These calculated values have been blurred a little, so none is exact.

In approximate DFT-HSE06, the transition level above valence band (+2/0) associated with the phosphorus–nitrogen complex (P_{C}–N_{i}) in 4H-SiC (P6_3mc, hexagonal) is 0.82 eV.
Method: approximate HSE06+SOC; property: segregation energy from the bulk; structure: the in-film S-on-Si substitution with 6 Ti and 2 Si neighbours at the a-Ti0.50Si0.50-on-Si contact (site 15, wide sample 8); value: about -2.06 eV.
Note that the approximate dielectric-dependent hybrid+SOC electron barrier from the first layer into the second for PbHfO3/Ba0.5Pb0.5SnO3 on PbHfO3(001) (remark: this method failed a lab check: barrier for electrons) is about -1.5 eV.
Approximate DFT-HSE06 puts the binding energy (positive if they attract) (between neutral defects) for Si on Ga's site next to Si on In's site in CuAu-I ordered InGaAs2 (P-4m2, an ordered alloy) (remark: Si_Ga–Si_In(+2) can rearrange into a lower defect) at -0.6 eV.
For the carbon–sodium complex (C_{O}–Na_{i}) in α-quartz SiO2 (P3_221, trigonal), the binding energy (positive if they attract) (between neutral defects) expected from approximate DFT-HSE06 is about 3.7 eV.
Entry for Lu3Ti on amorphous SiO2 (remark: a learned potential made the glass; doubtful): approximate r2SCAN with HSE06 band edges hole barrier = 5.71 eV.
Method: approximate DFT-HSE06; property: binding energy (positive if they attract) (between neutral defects); structure: the arsenic–nitrogen complex (As_{Si}–N_{Si}) in Si; value: 1.9 eV.
If approximate DFT-r2SCAN is used for the calcium–magnesium complex (Ca_{Al}–Mg_{Al}) in corundum (Al2O3), the resulting binding energy (positive if they attract) (Ca_Al(-1) + Mg_Al(-1) → Ca_Al–Mg_Al(-2)) is about 0.0 eV.
With approximate PBE0, the binding energy (positive if they attract) (O_i(-2) + O_i(0) → O_i–O_i(-2)) for the oxygen–oxygen complex (O_{i}–O_{i}) in InGaZnO4 (P2/m, monoclinic, long-range-ordered alloy) is 0.82 eV.
